| crystal | symmetry | functional | N(EF) [per eV per atom] |
|---|---|---|---|
| La2MnSi3 | Fmmm | ML-r2SCAN meta-GGA | 0.418 |